Estimates from a network trained on simulations.

When CaIn2TiO6 (R3) is calculated with ML-r²SCAN, the maximum harvesting FOM (e_31,f)²/(ε_0ε_r) is 5.19 GPa.
We ran ML-r²SCAN on YAgS2 (P212121) and found that its maximum harvesting FOM (e_31,f)²/(ε_0ε_r) is 0.28 GPa.
We ran ML-r²SCAN on Ba3Ta6Hf4O26 (P-62m) and found that its maximum harvesting FOM (e_31,f)²/(ε_0ε_r) is 1.22 GPa.
We ran ML-r²SCAN on YPO4 (P6222) and found that its maximum harvesting FOM (e_31,f)²/(ε_0ε_r) is 0.02 GPa.
We ran ML-r²SCAN on CaGe2P2 (P42mc) and found that its maximum harvesting FOM (e_31,f)²/(ε_0ε_r) is 0.57 GPa.
We ran ML-r²SCAN+rVV10 and HSE06 on NaCuCl3 (P6122) and found that its maximum harvesting FOM (e_31,f)²/(ε_0ε_r) is 0.00 GPa.
When K2CdGeTe4 (Pmn21) is calculated with ML-r²SCAN, the maximum harvesting FOM (e_31,f)²/(ε_0ε_r) is 0.50 GPa.
When NaLuMo3O8 (P3m1) is calculated with ML-r²SCAN+U, the maximum harvesting FOM (e_31,f)²/(ε_0ε_r) is 1.16 GPa.
When RbScF4 (P-62m) is calculated with ML-r²SCAN+U and HSE06, the maximum harvesting FOM (e_31,f)²/(ε_0ε_r) is 0.30 GPa.
When Cu4V2O9 (P21) is calculated with ML-r²SCAN, the maximum harvesting FOM (e_31,f)²/(ε_0ε_r) is 1.05 GPa.
We ran ML-PBEsol+U on TaTi2VO8 (P3) and found that its maximum harvesting FOM (e_31,f)²/(ε_0ε_r) is 2.65 GPa.
We ran ML-r²SCAN on Ni2HfSnO6 (R3) and found that its maximum harvesting FOM (e_31,f)²/(ε_0ε_r) is 2.58 GPa.
We ran ML-r²SCAN on CdAlGaSeTe3 (P1) and found that its maximum harvesting FOM (e_31,f)²/(ε_0ε_r) is 0.15 GPa.
We ran ML-r²SCAN on K2B2Si3O10 (Fdd2) and found that its maximum harvesting FOM (e_31,f)²/(ε_0ε_r) is 0.98 GPa.
We ran ML-r²SCAN on Tl6Ge2Mo2O13 (Imm2) and found that its maximum harvesting FOM (e_31,f)²/(ε_0ε_r) is 1.43 GPa.
When Sr2Sb2Se5 (Ima2) is calculated with ML-r²SCAN, the maximum harvesting FOM (e_31,f)²/(ε_0ε_r) is 2.41 GPa.
We ran ML-r²SCAN on InHfSbO6 (P42nm) and found that its maximum harvesting FOM (e_31,f)²/(ε_0ε_r) is 0.28 GPa.
We ran ML-r²SCAN on Y5Ag3Te6H2S4 (P212121) and found that its maximum harvesting FOM (e_31,f)²/(ε_0ε_r) is 0.24 GPa.
We ran ML-r²SCAN+rVV10 and r²SCAN on Cr4(P2S6)3 (C2) and found that its maximum harvesting FOM (e_31,f)²/(ε_0ε_r) is 0.12 GPa.
When Cu2CdSiSeS3 (Cm) is calculated with ML-r²SCAN, the maximum harvesting FOM (e_31,f)²/(ε_0ε_r) is 1.17 GPa.
When Cs2Ag2ZrSe4 (C222) is calculated with ML-r²SCAN+rVV10 and r²SCAN, the maximum harvesting FOM (e_31,f)²/(ε_0ε_r) is 0.19 GPa.
We ran ML-r²SCAN on NaZn2(BO3)F2 (R32) and found that its maximum harvesting FOM (e_31,f)²/(ε_0ε_r) is 1.41 GPa.
We ran ML-r²SCAN+rVV10 and r²SCAN on InAl5Te8 (P-42m) and found that its maximum harvesting FOM (e_31,f)²/(ε_0ε_r) is 0.13 GPa.
When K2Ag2ZrTe4 (C222) is calculated with ML-r²SCAN+rVV10 and r²SCAN, the maximum harvesting FOM (e_31,f)²/(ε_0ε_r) is 0.28 GPa.